crystal, symmetry, method, unscreened plasma energy (minimum over polarisation directions) [eV]
As3Ba2Rh4Sb, P-4m2, ML-DFT-r2SCAN, 1.84
NNd2O, I-43m, ML-DFT-r2SCAN, 5.06
HfW2, I-4, ML-DFT-r2SCAN, 4.14
ScPd3Mg2, P-3m1, ML-DFT-r2SCAN, 5.45
La2Ir2In2B, C2/m, ML-DFT-r2SCAN, 2.37
CaCuIrPt, P4mm, ML-DFT-r2SCAN, 2.42
InCoSe4, P2/m, ML-r2SCAN+rVV10, 1.77
InRu4Si3, P4/mmm, ML-DFT-r2SCAN, 4.76
LaPd6Sn, Fm-3m, ML-DFT-r2SCAN, 3.15
B2DyRh3, P6/mmm, ML-DFT-r2SCAN, 3.11
Ir2Sn3, Immm, ML-DFT-r2SCAN, 3.49
Ca4Ir8LaMoSc3Zr3, R3m, ML-DFT-r2SCAN, 2.52
GaMg2Rh4Si, P4/mmm, ML-DFT-r2SCAN, 4.62
GaPtTi2, P4/mmm, ML-DFT-r2SCAN, 4.20
Al3La2Ni4, Cmce, ML-DFT-r2SCAN, 2.31
Y3Pd8Sc, R3m, ML-DFT-r2SCAN, 3.01
Sr4Y3, I4/mmm, ML-DFT-r2SCAN, 1.15
B12C9Sc3Ta10Ti3, P-42m, ML-DFT-r2SCAN, 2.00
Bi9Ga2Ni4Pt3, P4/nmm, ML-DFT-r2SCAN, 2.66
CaO2Y2, I4/mmm, ML-r2SCAN+rVV10, 1.15
Ni7InSn2, I4/mmm, ML-DFT-r2SCAN, 3.92
Mg2Ti3, P4/mmm, ML-DFT-r2SCAN, 1.70
EuGeZn, P6_3/mmc, ML-DFT-r2SCAN, 1.55
Ca6CoIrZn2, Cmcm, ML-DFT-r2SCAN, 1.83
Al3AuCo2Zr3, P3m1, ML-DFT-r2SCAN, 0.87
CoIrNi2, R-3m, ML-DFT-r2SCAN, 5.29
Y3AuLa3, C2/m, ML-DFT-r2SCAN, 1.72
CaGa6HfOsZr, R-3m, ML-DFT-r2SCAN, 2.52
Zr2MoN, P4/mmm, ML-DFT-r2SCAN, 4.59
CuPd2Y, P2_1/m, ML-DFT-r2SCAN, 3.63
CuPt2Zn, I4/mmm, ML-DFT-r2SCAN, 6.88
La2GeSi, Cmcm, ML-r2SCAN+rVV10, 1.92